{"formula": "Be2GeSiN4", "sg": "I-42m", "case": "P on Si's site, in the growth that favours it most", "xc": "ML-r2SCAN with HSE06 band edges", "remark": "further charges may be stable", "energy of defect formation with the Fermi level at the gap centre [eV]": 0.04}
{"formula": "erbium disilicate (Er₂Si₂O₇)", "sg": "C2/m", "case": "B incorporated on the O sublattice, at the defect's most favorable μ limit", "xc": "ML-r2SCAN with HSE06 band edges", "remark": "further charges may be stable", "energy of defect formation with the Fermi level at the gap centre [eV]": 3.96}